Provenance: each value below was estimated by a machine-learned model emulating the named method, and none was calculated or measured. Some random noise has been added.

Q: What is the ML-estimated HSE06 defect-pair binding energy for SiGe with an interstitial Co atom sitting right next to a single Ru interstitial (remark: all defects neutral)? A: 1.0 eV.
For reference, the ML-estimated HSE06 defect binding energy (pair and separate parts all uncharged, positive means bound) for P at a site normally held by Ca paired with the Au_i defect at nearest-neighbour distance in fluorite CaF2 is 4.97 eV.
The ML-estimated HSE06 value of the pair binding strength (energy by which the neutral pair lies below its separate neutral constituents) for the nearest-neighbour pair of the Hf-on-Si substitution and the Nb-on-Ge substitution in SiGe, ordered as zinc blende (the real alloy is random) is 2.03 eV.
For a substitutional B atom at the interface that Ge(110) forms with NbGe2 (remark: an idealized interface), the segregation energy per atom (most stable interface position minus a position inside the semiconductor) expected from ML-estimated r2SCAN is about -0.22 eV.
Evaluating the separation energy per unit area (after relaxation, impurity kept on the side that minimizes the energy) for TiN(001) on Hf-ended orthorhombic perovskite-type SrHfO3(101) with F at a coverage of 1/3 ML between them (remark: this method failed a lab check: a work of adhesion's change between two substrates) with ML-estimated r2SCAN+rVV10 gives 1.4 J/m².
Within the ML-estimated r2SCAN approximation, the interfacial segregation energy for interstitial F placed at the amorphous SiO1.22N0.52-on-SiGe(001) interface (remark: an idealized interface; a learned potential made the glass) takes the value about -1.5 eV.
Using ML-estimated r2SCAN, we find that the work of separation (relaxed separated slabs minus the joined interface, per unit area, with the impurity on its preferred side) for Li(110) deposited over 2.5e14 Ti atoms per square centimetre on B-ended TiB2(0001) (aluminium diboride structure) (remark: not checked against measurements) is about 3.3 J/m2.
The predicted pair binding energy for an extra Zn atom between lattice sites immediately neighbouring Cl substituting for O in anatase TiO2 (remark: all defects neutral), using ML-estimated HSE06, is about -0.11 eV.
For a pair of adjacent defects in monolayer MoS2 comprising one Ti atom in place of a host Mo atom and an added Cl atom on top of the layer, ML-estimated HSE06 gives the neutral complex binding energy as about 1.3 eV.
Here the interface segregation energy (referenced to the dopant inside the semiconductor, negative if the best interface site attracts it) for one Ru atom in an interstitial position at the interface that Si(001) forms with Ga (remark: an idealized interface) is given by ML-estimated r2SCAN as about -1.7 eV.
The interfacial segregation energy for the C49-TiSi2/Ge(001) heterointerface hosting the Sb-on-Ge substitution (remark: an idealized interface), according to ML-estimated r2SCAN, is -1.4 eV.
The ML-estimated r2SCAN segregation energy per dopant atom for Pd at an interstitial site at the junction of NiSi (MnP type) and SiGe(110) (remark: an idealized interface) is -1.65 eV.
Next is the H_i defect in the interfacial region of YS/Si(111) (remark: an idealized interface), where ML-estimated r2SCAN puts the segregation energy (dopant energy at the best interface site minus that inside the semiconductor) at -1.03 eV.
The entry for the Ga-on-Si substitution in the interfacial region of HfGe2 (C49)/Si(110) (remark: an idealized interface) records the ML-estimated r2SCAN bulk-to-interface segregation energy as -0.7 eV.
For the segregation energy (minimum dopant energy over interface sites minus its energy within the semiconductor) for Ga substituting for Si sitting between the ZrMo2 film and the Si(001) surface (remark: an idealized interface), the ML-estimated r2SCAN value is -1.4 eV.
For reference, the ML-estimated HSE06 pair binding strength (energy by which the neutral pair lies below its separate neutral constituents) for the Hf interstitial next to the Hf_i defect in ZnTe is 0.86 eV.
The short answer is that the ML-estimated r2SCAN best-site segregation energy (interface minus semiconductor interior) for the Li interstitial at the buried interface of Ti3Cu4 (relaxed from COD 1525233)-covered Si(110) (remark: an idealized interface) is -1.00 eV.
